Surrogate-model predictions

Within ML-estimated HSE06, Si replacing a Ti atom next to an extra, interstitial Cu atom in rutile TiO2 [P42/mnm] is found to have a charge-conserving binding energy for Si_Ti(0) + Cu_i(0) → Si_Ti–Cu_i(0) of 0.32 eV. Interstitial F next to interstitial Li in monoclinic HfO2 was studied in surrogate HSE06, where its binding energy associated with F_i(-1) + Li_i(-1) → F_i–Li_i(-2) equals 0.16 eV. The Cl_N-H_i complex in wurtzite GaN [P63mc] was studied in ML-HSE06, where its binding energy (positive if they attract) (between neutral defects) equals 2.13 eV. A nearest-neighbor pair of Ge on the Si site and C substituting for Si in 3C-SiC was studied in ML-HSE06, where its binding energy for all-neutral constituents equals 0.02 eV. Within ML-predicted HSE06, Ga replacing a Ge atom paired with N on the Si site in SiGe, ordered as zinc blende (the real alloy is random) is found to have a binding energy (attraction positive) for Ga_Ge(-1) + N_Si(+1) → Ga_Ge–N_Si(0) of 0.94 eV. Within surrogate HSE06, a Sn_In substitution next to substitutional Ti on the In sublattice in crystalline InGaZnO4, with Ga and Zn ordered in rows is found to have a binding energy with the Fermi level at the valence band's top of -0.31 eV. Within ML-estimated HSE06, B on Si's site next to C on Si's site in beta-Si3N4 [P63/m] is found to have a binding energy when E_F lies at the valence band's top of 0.91 eV. The La_Ga-Mg_Ga pair in β-Ga2O3 was studied in ML-HSE06, where its binding energy, neutral complex from neutral partners equals 0.38 eV.